{"compound": "Tl2CdMnF6", "space_group": "Fm-3m", "method": "ML-HSE06", "electronic permittivity": 2.94}
{"compound": "rhombohedral TaSeF9", "space_group": "No. 146", "method": "ML-r2SCAN", "electronic permittivity by r2SCAN": 2.31}
{"compound": "Ga4AsP3", "space_group": "Amm2", "method": "ML-r2SCAN", "electronic permittivity by r2SCAN": 9.9}
{"compound": "orthorhombic CuCdGaS3", "space_group": "No. 20", "method": "ML-HSE06", "electronic permittivity": 5.94}
{"compound": "monoclinic Rb7Hf2CuP7O19", "space_group": "No. 12", "method": "ML-r2SCAN", "electronic permittivity": 2.87}
{"compound": "As2O3", "space_group": "P21", "method": "ML-r2SCAN", "electronic permittivity": 3.65}
{"compound": "orthorhombic ZnBeP2ON4", "space_group": "No. 36", "method": "ML-r2SCAN", "electronic permittivity by r2SCAN": 4.12}
{"compound": "monoclinic AgSbSO2F6", "space_group": "No. 14", "method": "ML-HSE06", "electronic permittivity": 2.26}
{"compound": "hexagonal dithallium tritelluride", "space_group": "No. 188", "method": "ML-r2SCAN", "electronic permittivity by r2SCAN": 17.0}
{"compound": "Sr2Mg2As2O", "space_group": "I4/mmm", "method": "ML-r2SCAN and r2SCAN+rVV10", "electronic permittivity": 7.14}
{"compound": "BaPb2TeSe2", "space_group": "P-3m1", "method": "ML-HSEsol", "electronic permittivity": 10.7}
{"compound": "orthorhombic zinc gallate", "space_group": "No. 62", "method": "ML-HSE06", "electronic permittivity": 3.82}
{"compound": "triclinic CaBi2SiO6", "space_group": "No. 1", "method": "ML-HSE06", "electronic permittivity": 4.14}
{"compound": "AlGa2Mo3N9", "space_group": "P-3", "method": "ML-r2SCAN", "electronic permittivity by r2SCAN": 7.66}
{"compound": "YCrO4", "space_group": "I41/amd", "method": "ML-HSE06", "electronic permittivity": 3.97}
{"compound": "monoclinic magnesium scandium sulfide", "space_group": "No. 8", "method": "ML-r2SCAN", "electronic permittivity": 6.19}
{"compound": "Ba2HfO4", "space_group": "I4/mmm", "method": "ML-r2SCAN", "electronic permittivity": 4.06}
{"compound": "monoclinic Li2Cu2(As2O7)F2", "space_group": "No. 14", "method": "ML-PBEsol+U", "electronic permittivity": 3.43}
{"compound": "SrCuO2", "space_group": "P4/mmm", "method": "ML-PBEsol+U", "electronic permittivity": 8.1}
{"compound": "cubic copper niobium selenide", "space_group": "No. 215", "method": "ML-r2SCAN", "electronic permittivity by r2SCAN": 6.94}
{"compound": "monoclinic AgBi5Ta4O18", "space_group": "No. 8", "method": "ML-r2SCAN", "electronic permittivity by r2SCAN": 5.47}
{"compound": "orthorhombic K3AuGe4", "space_group": "No. 59", "method": "ML-r2SCAN", "electronic permittivity": 8.9}
{"compound": "tetragonal RhNbO4", "space_group": "No. 109", "method": "ML-HSE06", "electronic permittivity": 6.82}
{"compound": "monoclinic K4TeO5", "space_group": "No. 15", "method": "ML-r2SCAN", "electronic permittivity": 2.77}
{"compound": "tetragonal Lu2Zn2O5", "space_group": "No. 84", "method": "ML-r2SCANh", "electronic permittivity": 3.86}
{"compound": "monoclinic NdLuTaAlO7", "space_group": "No. 15", "method": "ML-r2SCAN", "electronic permittivity": 4.26}
{"compound": "tetragonal Cs4K2CdSi2S8", "space_group": "No. 136", "method": "ML-HSE06", "electronic permittivity": 3.45}
{"compound": "monoclinic Pt2Ga2O7", "space_group": "No. 10", "method": "ML-r2SCAN", "electronic permittivity by r2SCAN": 6.33}
{"compound": "orthorhombic Y3BiO6", "space_group": "No. 36", "method": "ML-HSE06", "electronic permittivity": 4.42}
{"compound": "Sb2O3", "space_group": "P-1", "method": "ML-HSE06", "electronic permittivity": 4.41}
{"compound": "hexagonal Rh2Si3O9", "space_group": "No. 176", "method": "ML-HSE06", "electronic permittivity": 3.48}
{"compound": "LaNdH2O4", "space_group": "P21/m", "method": "ML-r2SCAN", "electronic permittivity by r2SCAN": 3.70}